- Y₂Al₃Ga₃O₁₂ in Cc, No. 9: ML-DFT-r2SCAN (remark: without LO-TO splitting) highest-frequency Γ mode without LO–TO splitting 801 1/cm
- Ta₄Ru₃ in I4/mmm, No. 139: ML-DFT-r2SCAN (remark: without LO-TO splitting) highest-frequency Γ mode without LO–TO splitting 227 1/cm
- La₄CrMoO₁₂ in Amm2, No. 38: ML-DFT-r2SCAN (remark: without LO-TO splitting) highest-frequency Γ mode without LO–TO splitting 961 1/cm
- CrGaFeCoO₆ in Cc, No. 9: ML-r2SCAN+U (remark: without LO-TO splitting) highest-frequency Γ mode without LO–TO splitting 721 1/cm
- Na₂Ge₂Bi₄Rh₂Se₁₃ in C2, No. 5: ML-r2SCAN+rVV10 (remark: without LO-TO splitting) highest-frequency Γ mode without LO–TO splitting 292 1/cm
- Li6UO6 in R-3m: ML-DFT-r2SCAN (remark: without LO-TO splitting) highest-frequency Γ mode without LO–TO splitting 731 1/cm
- K₄Sr₄SiC₆O₂₀ in Pm, No. 6: ML-DFT-r2SCAN (remark: without LO-TO splitting) highest-frequency Γ mode without LO–TO splitting 1568 1/cm
- Zn₂Al₂O₅ in P6₃/mmc, No. 194: ML-DFT-r2SCAN (remark: without LO-TO splitting) highest-frequency Γ mode without LO–TO splitting 834 1/cm
- RbCa₂₃Zr₃TaO₃₂ in Fmm2, No. 42: ML-r2SCAN0 (remark: without LO-TO splitting) highest-frequency Γ mode without LO–TO splitting 679 1/cm
- Y₃TlO₆ in Pbam, No. 55: ML-DFT-r2SCAN (remark: without LO-TO splitting) highest-frequency Γ mode without LO–TO splitting 601 1/cm
- CrNb4S8 in P63/mmc: ML-r2SCAN+rVV10 (remark: without LO-TO splitting) highest-frequency Γ mode without LO–TO splitting 429 1/cm
- AlZr4N3 in P63/mmc: ML-DFT-r2SCAN (remark: without LO-TO splitting) highest-frequency Γ mode without LO–TO splitting 546 1/cm
- Be₈Se₇S in F4̄3m, No. 216: ML-r2SCANh (remark: without LO-TO splitting) highest-frequency Γ mode without LO–TO splitting 610 1/cm
- TlAl₃As₄ in I4̄2m, No. 121: ML-DFT-r2SCAN (remark: without LO-TO splitting) highest-frequency Γ mode without LO–TO splitting 367 1/cm
- MnZr(SbO₃)₂ in R3̄, No. 148: ML-r2SCAN+U (remark: without LO-TO splitting) highest-frequency Γ mode without LO–TO splitting 723 1/cm
- potassium niobate (KNbO₃) in Cc, No. 9: ML-DFT-r2SCAN (remark: without LO-TO splitting) highest-frequency Γ mode without LO–TO splitting 878 1/cm